Surrogate-model predictions

ML-estimated HSE06 predicts that Ta substituting for Hf and As substituting for O on neighbouring sites in ferroelectric orthorhombic HfO2 (remark: shallow levels aren't counted) has a transition level above valence band (-4/-5) of 5.84 eV. surrogate HSE06 gives the 1NN complex of the Mn interstitial with the O_i defect in 4H-SiC (remark: shallow levels aren't counted) a transition level above valence band (+2/+1) of 0.83 eV. ML-HSE06 predicts that Si on Ga's site next to W on Ga's site in zinc-blende GaAs (space group F-43m) (remark: shallow levels aren't counted) has a +1/0 charge-state transition energy above the VBM of 1.02 eV. ML-predicted HSE06 predicts that the Al_Zr-Ge_Zr pair in HfZrO4 (space group Pc) (an ordered alloy) (remark: shallow levels aren't counted) has a ε(-1/-3) referenced to the valence band edge of 4.28 eV. ML-estimated HSE06 gives one F atom in place of a host O atom directly beside the Li-on-Si substitution in alpha-quartz SiO2 (space group P3221) (remark: shallow levels aren't counted) a transition level above valence band (-1/-2) of 3.66 eV. ML-HSE06 predicts that substitutional F on the O sublattice beside a F atom occupying an O site in cuprite Cu2O (remark: shallow levels aren't counted) has a transition level above valence band (-1/-2) of 1.46 eV. ML-predicted HSE06 gives a N atom at an interstitial site beside Y in place of one Ga atom in wurtzite GaN (space group P63mc) (remark: shallow levels aren't counted) a +1/0 charge-state transition energy above the VBM of 1.71 eV. estimated HSE06 predicts that a vacant Mo site next to one Zr atom in place of a host Mo atom in 2H-MoS2 (remark: shallow levels aren't counted) has a thermodynamic -2/-3 level above the valence band of 0.98 eV. ML-estimated HSE06 gives the nearest-neighbour pair of the P-on-O substitution and the O_i defect in cubic In2O3 (remark: shallow levels aren't counted) a transition level for +5/+3 relative to the VBM of 0.95 eV. ML-predicted HSE06 gives Ge on W's site next to interstitial H in 2H-WSe2 (space group P63/mmc) (remark: shallow levels aren't counted) a position of the 0/-1 level above the VBM of 0.19 eV. ML-predicted HSE06 predicts that a vacant Al site and a single Se atom replacing O side by side in α-Al2O3 (remark: shallow levels aren't counted) has a location of ε(+4/+3) above the valence band edge of 0.04 eV. ML-estimated HSE06 predicts that F occupying one O site in the first coordination shell of one C atom in place of a host O atom in hexagonal La2O3 (space group P-3m1) (remark: shallow levels aren't counted) has a ε(0/-1) above the valence band maximum of 3.33 eV.